Surrogate-model predictions

| Crystal | Theory | Interfacial work of separation [J m-2] |
|---|---|---|
| Pm(0001)/Nb3Te(111) interface | surrogate r2SCAN+rVV10 | 2.88 |